{"compound": "Li2Bi3Sb3O16", "space_group": "P2/m", "method": "ML-r2SCAN+U", "vibrational free energy (50 K) [meV/atom]": 67.5}
{"compound": "V2CaSi7B2", "space_group": "R-3m", "method": "ML-DFT (r2SCAN)", "interband ε2 (1.25 eV)": 19.7}
{"compound": "CuBe2InS4", "space_group": "I-42m", "method": "ML-DFT (r2SCAN)", "r2SCAN gap without the coupling [eV]": 1.99}
{"compound": "SrMg3SnN4", "space_group": "I4_1/a", "system": "absolute temperature 300 K", "method": "ML-DFT (r2SCAN)", "frequency below which heat is carried (50%) [cm-1]": 53.0}
{"compound": "Mo4NiIr3", "space_group": "Pmm2", "method": "ML-DFT (r2SCAN)", "lead of parallel spins over the best other order [meV per magnetic atom]": -1}
{"compound": "La3Cu3Sb4", "space_group": "I-43d", "method": "ML-DFT (r2SCAN)", "density [g/cm³]": 7.44}
{"compound": "Cu3SbS", "space_group": "P6_3mc", "method": "ML-DFT (r2SCAN)", "elastic constant (C44) [GPa]": 16.4}
{"compound": "Er2V2O7", "space_group": "Fd-3m", "method": "ML-r2SCAN+U shifted to the HSE06 gap", "onset of direct absorption at 10 per μm [eV]": 3.37}
{"compound": "BaReCl6", "space_group": "Cmcm", "method": "ML-r2SCAN shifted to the HSE06 gap", "onset of direct absorption at 1 per μm [eV]": 3.01}
{"compound": "Cu3Au2Mn8", "space_group": "P2/m", "method": "ML-DFT (r2SCAN)", "lowest plasmon [eV]": 12.8}
{"compound": "Al5SiAs3Se", "space_group": "Cm", "method": "ML-DFT (r2SCAN)", "cohesive energy [eV/atom]": 3.90}
{"compound": "Y2ScPd3Zn4", "space_group": "P-4m2", "method": "ML-DFT (r2SCAN)", "resistivity times mean free path along worst axis [×10⁻¹⁶ Ω m²]": 29.9}
{"compound": "Cs2TlMoCl6", "space_group": "Fm-3m", "method": "ML-r2SCAN+U+rVV10 shifted to the HSE06 gap", "efficiency of an ideal solar cell 0.5 μm thick by direct absorption [%]": 0.1}
{"compound": "CsMnAsCl6", "space_group": "Amm2", "method": "ML-r2SCAN+U+rVV10 shifted to the HSE06 gap", "birefringence at long wavelengths": 0.046}
{"compound": "Ce3UN6", "space_group": "P-1", "method": "ML-r2SCAN shifted to the HSE06 gap", "onset of direct absorption at 10 per μm [eV]": 2.70}
{"compound": "ZnIn2Se4(100) on top of Ca3PN(110)", "method": "ML-r2SCAN+rVV10", "shortest distance across [Å]": 2.65}